Estimates, from a fitted model

# ML-estimated band gap [eV]; ML-estimated Young's modulus [GPa]; ML-estimated highest phonon frequency [cm^-1]; ML-estimated enthalpy of formation [eV/atom]
P4RhPb4 (P1) is 0.54 67 361 -0.20
BaCs₂O₂ is 2.83 29 329 -1.88
Ba₂P₁.₄Bi₀.₆Se₅ is 1.78 39 458 -1.21
Mn₀.₀₁Pb₀.₉₉WO₄ is 4.08 63 911 -1.93
Cs₂SnI₅.₇₈Br₀.₂₂ is 1.28 13 174 -1.08
Al₂Ba₆GeS₁₁ is 3.14 57 493 -1.96
Li₀.₉₈K₀.₀₂Ta₃Bi₄O₁₂ is 3.54 120 844 -2.20
InP₀.₈₆Sb₀.₁₄ is 1.01 79 324 -0.31